cubic NaBr(100) with a cubic ScPt3(100) overlayer by ML-r2SCAN+rVV10 (remark: this method failed a lab check) => ideal work of separation 0.71 J/m2
Al0.625Ga0.375As0.8125P0.1875–GaAs heterointerface, strained to InP (001) by ML-HSE06+SOC (remark: this method failed a lab check) => Ev(Al0.625Ga0.375As0.8125P0.1875) - Ev(GaAs) -0.38 eV
Tl2ZnSnSe4 [I-42m] by ML-r2SCAN+rVV10 => formation energy from the elements -0.57 eV/atom
monoclinic CsPaCl5 [C2/c], (001)-oriented surface by ML-r2SCAN+rVV10 => specific surface energy 0.19 J/m2
1L-antimonene/MoSi2(110) interface by ML-r2SCAN+rVV10 with HSE06 band edges (remark: this method failed a lab check) => ΦBn 0.72 eV
non-crystalline La24Se60Sn16 by ML-r2SCAN with HSE06's shift (remark: a learned potential made the glass; this method failed a lab check) => predicted E_Tauc 1.74 eV
SrSnN2 [P212121] by ML-r2SCAN+rVV10 => formation energy from the elements -0.53 eV/atom
2L-KC3H3O3 by ML-r2SCAN+rVV10 (remark: this method failed a lab check) => W_sep 0.223 J/m2
rhombohedral Mg4Zn12SeS15 [R3m], vacant S site, at the allowed chemical potentials that minimize its formation energy by ML-r2SCAN+rVV10 with HSE06 band edges (remark: further charges may be stable) => energy of defect formation with the Fermi level at the gap centre 2.09 eV
In0.4375Al0.375Ga0.1875As0.9375P0.0625–AlSb0.625As0.375 heterointerface, strained to GaSb (001) by ML-HSE06+SOC (remark: this method failed a lab check) => Ec(AlAs0.375Sb0.625) - Ec(In0.4375Al0.375Ga0.1875As0.9375P0.0625) 0.66 eV
orthorhombic SrSO4 [Pnma], substitutional Na impurity at the Sr site, at the allowed chemical potentials that minimize its formation energy by ML-r2SCAN with HSE06 band edges (remark: further charges may be stable) => energy of defect formation with the Fermi level at the gap centre -1.35 eV
triclinic Al2Si4O11 [P-1] by ML-r2SCAN+rVV10 => isotopically pure average lattice thermal conductivity at room temperature (r2SCAN, BTE) 8.2 W/mK
orthorhombic MgAlGa2Ag3 [Immm], neutral vacant Ag site, Ag-rich conditions by ML-r2SCAN => ΔEf 0.48 eV
BaCaAs2O7 [Pnma], (101) surface, from the bulk band edges by ML-r2SCAN => ionization potential (IP) 6.40 eV
orthorhombic MnCrO4 [Pnma], (101)-oriented surface, from the bulk band edges by ML-r2SCAN+U => ionization potential (IP) 6.54 eV
triclinic NbSe2Cl2 [P-1], substitutional Ti impurity at the Nb site by an ML model of the study of a defect (r2SCAN+rVV10, against HSE06's band edges) (remark: further charges may be stable) => ΔEf of the defect at midgap under optimal growth conditions for its formation 0.34 eV
cubic YHfN2 [Fd-3m], neutral vacant N site, N-rich conditions by ML-r2SCAN => ΔEf 4.39 eV
Cs4Rb2Mn2Ge4Se9 [Ima2] by ML-r2SCAN+rVV10 => predicted E_gap 1.69 eV
orthorhombic ZnSr2O3 [Immm], (010)-oriented surface, from the bulk band edges by ML-r2SCAN => ionization potential (IP) 3.63 eV
tetragonal La2Mn2O3Se2 [I4/mmm] by ML-GW (G₀W₀@r2SCAN) => predicted E_gap 2.22 eV
La12Sc2ZnIn8Fe6 [P-6m2] by ML-r2SCAN => formation energy from the elements -0.28 eV/atom
tetragonal YPd4Fe2 [P42/mnm], (211)-oriented surface by ML-RPBE => N adsorption energy (RPBE) -0.09 eV
W2B/AlGaSb2(110) by ML-r2SCAN => interface energy per unit area 1.77 J/m2
Mg3AuZn2 [P4/mmm], (001) surface by ML-r2SCAN => WF 4.10 eV
cubic NaInSe2 [Fd-3m], temperature: 300 by ML-r2SCAN+rVV10 => isotopically pure average lattice thermal conductivity at room temperature (r2SCAN, BTE) 1.79 W/mK
monoclinic Ra4Na3LiSb4 [Pm] by ML-HSE06 => predicted E_gap 1.28 eV
triclinic C4H7Cl3O [P-1], (110)-oriented surface by ML-r2SCAN+rVV10 => specific surface energy 0.11 J/m2
P-3m1 MgO2H2(0001) on C2/c Nb2O5(100) by ML-r2SCAN+rVV10 (remark: this method failed a lab check) => ideal work of separation 0.43 J/m2
Cu [Fm-3m], dilute Ti solute by ML-r2SCAN => solution energy referenced to the solute's elemental chemical potential 0.26 eV
monoclinic Tl2SiTa2WO11 [C2/c], (10-1)-oriented surface by ML-r2SCAN => specific surface energy 0.82 J/m2
non-crystalline Ge16Sb44Te40 by ML-r2SCAN with HSE06's shift (remark: a learned potential made the glass; this method failed a lab check) => predicted E_Tauc 0.36 eV
HfGa3/AlGaN2(0001) by ML-r2SCAN => interface energy per unit area 0.84 J/m2